Machine-learning estimates, not calculations

| Crystal | Functional | Remark | Result |
|---|---|---|---|
| P63/mcm Hf5Si3(0001) on Pm-3m ZrIr3(100) | ML-predicted r2SCAN+rVV10 | - | ideal work of separation (W_sep) 5.32 J m⁻² |
| CaTi2O4 (010) [Cmcm]/Pd7Se4 (100) [P21212] junction | ML-predicted r2SCAN+rVV10 | - | ideal work of separation (W_sep) 2.33 J m⁻² |
| TaP (103) [I41md]/LaNi2 (100) [Fd-3m] junction | ML-predicted r2SCAN+rVV10 | - | ideal work of separation (W_sep) 3.03 J m⁻² |
| ErAuSn (110) [F-43m]/Na2O (110) [Fm-3m] junction | ML-predicted r2SCAN+rVV10 | - | ideal work of separation (W_sep) 1.61 J m⁻² |
| YH2 (110) [Fm-3m]/CdAs2 (100) [I4122] junction | ML-predicted r2SCAN+rVV10 | this method failed a lab check: work of separation | ideal work of separation (W_sep) 1.69 J m⁻² |
| CuZn (110)/ReO3 (110) interface | ML-predicted r2SCAN+rVV10 | this method has passed no lab check, and failed one on pairs that react | separation work 1.09 J m⁻² |
| TiN (001)/BaO (001) interface | ML-predicted r2SCAN+rVV10 | this method failed a lab check: a work of adhesion's change between two substrates | separation work 0.79 J m⁻² |
| NiAl (110)/KCl (001) interface | ML-predicted r2SCAN+rVV10 | this method failed a lab check: a work of adhesion's change between two substrates | separation work 0.34 J m⁻² |
| TaB2 (0001) [P6/mmm]/LaPt2 (111) [Fd-3m] junction | ML-predicted r2SCAN+rVV10 | - | ideal work of separation (W_sep) 3.74 J m⁻² |
| Mo3B2 (110) [P4/mbm]/Ti3InN (100) [Pm-3m] junction | ML-predicted r2SCAN+rVV10 | - | ideal work of separation (W_sep) 4.74 J m⁻² |
| Bi2Ir2O7 (111) [Fd-3m]/K2SnCl6 (111) [Fm-3m] junction | ML-predicted r2SCAN+rVV10 | this method failed a lab check: work of separation | ideal work of separation (W_sep) 0.66 J m⁻² |
| Pd (111)/ScN (001) interface | ML-predicted r2SCAN+rVV10 | this method failed its lab check | separation work 2.16 J m⁻² |
| ZnF2 (110) [P42/mnm]/Rb2CaH4 (001) [I4/mmm] junction | ML-predicted r2SCAN+rVV10 | - | ideal work of separation (W_sep) 0.39 J m⁻² |
| Ti5Se4 (110) [I4/m]/Mo3Ge (100) [Pm-3n] junction | ML-predicted r2SCAN+rVV10 | - | ideal work of separation (W_sep) 1.97 J m⁻² |
| P-3m1 Ta2C(01-11) on Fd-3m Ge(100) | ML-predicted r2SCAN+rVV10 | this method failed a lab check: work of separation | ideal work of separation (W_sep) 2.38 J m⁻² |
| P-3m1 SiTe2(0001) on Pnma GdAlO3(110) | ML-predicted r2SCAN+rVV10 | this method failed a lab check: work of separation | ideal work of separation (W_sep) 0.4 J m⁻² |